Machine-learning estimates, not calculations

Calculations on a nickel germanide (101) [Pnma]/titanium silicon carbide (0001) [P6₃/mmc] stack with surrogate r²SCAN+rVV10 yield an interfacial work of separation of 4.42 J/m2.
With surrogate r²SCAN+rVV10, we obtain for Pbcn V2C(110) on P2/c ScNbO4(010) (remark: this method failed a lab check: work of separation) an interfacial work of separation of 2.27 J/m2.
Calculations on Pm-3m YB6(110) on R3c BiFeO3(11-20) with surrogate r²SCAN+rVV10 (remark: this method failed a lab check: work of separation) yield an interfacial work of separation of 2.83 J/m2.
With surrogate r²SCAN+rVV10, we obtain for a Ba₃In₂O₆(001) [I4/mmm]/LaCuO₂(011̄2) [R3̄m] stack an interfacial work of separation of 0.78 J/m2.
Calculations on Pnnm RuSb2(110) on I-42d AgInTe2(110) with surrogate r²SCAN+rVV10 yield an interfacial work of separation of 0.6 J/m2.
With surrogate r²SCAN+rVV10, we obtain for an Y₃Ge₅(001) [Fdd2]/platinum(100) [Fm3̄m] stack an interfacial work of separation of 4.76 J/m2.
Calculations on a Cu₃Au(100) [Pm3̄m]/Zr₂Ni(110) [I4/mcm] stack with surrogate r²SCAN+rVV10 yield an interfacial work of separation of 3.59 J/m2.
Calculations on a titanium nitride (100) [Fm3̄m]/MgPd(110) [Pm3̄m] stack with surrogate r²SCAN+rVV10 yield an interfacial work of separation of 1.73 J/m2.
With surrogate r²SCAN+rVV10, we obtain for a dimolybdenum boride (211) [I4/mcm]/strontium titanate (100) [Pm3̄m] stack (remark: this method failed a lab check: work of separation) an interfacial work of separation of 2.17 J/m2.
With surrogate r²SCAN+rVV10, we obtain for an iron rhodium (110) [Pm3̄m]/niobium phosphide (101) [I4₁md] stack an interfacial work of separation of 3.57 J/m2.
With surrogate r²SCAN+rVV10, we obtain for a silica(001) [I4̄2d]/zinc sulfide (100) [F4̄3m] stack an interfacial work of separation of 1.97 J/m2.
With surrogate r²SCAN+rVV10, we obtain for Fm-3m NiSi2(110) on P6/mmm TaB2(0001) an interfacial work of separation of 4.07 J/m2.
With surrogate r²SCAN+rVV10, we obtain for a LaMg₂(100) [Fd3̄m]/niobium arsenide (001) [I4₁md] stack an interfacial work of separation of 2.81 J/m2.
Calculations on a niobium carbide (100) [Fm3̄m]/rubidium azide (101) [I4/mcm] stack with surrogate r²SCAN+rVV10 (remark: this method failed a lab check: work of separation) yield an interfacial work of separation of 0.58 J/m2.
With surrogate r²SCAN+rVV10, we obtain for a tantalum disilicide (101̄0) [P6₄22]/silica(100) [P4₁2₁2] stack (remark: this method failed a lab check: work of separation) an interfacial work of separation of 2.96 J/m2.
With surrogate r²SCAN+rVV10, we obtain for the chromium(110)/Co-terminated cobalt monosilicide (111) (FeSi type) interface (remark: this method has passed no lab check, and failed one on pairs that react) an interfacial work of separation of 3.76 J/m2.